All values below are estimates from a machine-learned model of what the named method would give, not calculations or measurements. Some random noise has been added.

Based on ML-DFT (r2SCAN), the segregation energy (energy change on moving the dopant from inside the semiconductor to its most stable interface site) for a single Si atom replacing Ge at the boundary between Ge(111) and a film of Sn (white tin) (remark: an idealized interface) is estimated at about -0.7 eV.
The short answer is that the ML-DFT (r2SCAN) interface segregation energy (referenced to the dopant inside the semiconductor, negative if the best interface site attracts it) for an interstitial Pt atom located at the Si(110)/Cd boundary (remark: an idealized interface) is about -1.64 eV.
ML-DFT (r2SCAN) | B on a host lattice site at the Ta₅Si₃/Ge(001) interface (remark: an idealized interface) | interface segregation energy | -1.2 eV
Evaluating the interfacial dopant segregation energy for one F atom in an interstitial position at the interface of Ge(110) with an overlayer of Ti₅Si₃ (remark: an idealized interface) with ML-DFT (r2SCAN) gives -2.0 eV.
Turning to the NiSi₂/SiGe(001) heterointerface hosting an interstitial Mn atom (remark: an idealized interface), the ML-DFT (r2SCAN) segregation energy (best interface site versus semiconductor bulk, negative values favour pile-up) amounts to -3.53 eV.
The predicted interfacial dopant segregation energy for an interstitial Pt atom at the buried interface of LaZn-covered Si(001) (remark: an idealized interface), using ML-DFT (r2SCAN), is about -2.5 eV.
The ML-DFT (r2SCAN) functional places the interface segregation energy for the Au interstitial at the plane of contact between a-Tm₀.₉Zn₀.₁O₁.₄₅ and Ge(001) (remark: an idealized interface; a learned potential made the glass) at -2.71 eV.
Here the interface segregation energy (referenced to the dopant inside the semiconductor, negative if the best interface site attracts it) for an interface between TaGe₂ and Si(001) containing Mn at an interstitial site (remark: an idealized interface) is given by ML-DFT (r2SCAN) as -2.5 eV.
Estimated interfacial dopant segregation energy for one Nb atom in an interstitial position in the interfacial region of Eu (bcc)/Si(001) (remark: an idealized interface) (ML-DFT (r2SCAN)): about -4.42 eV.
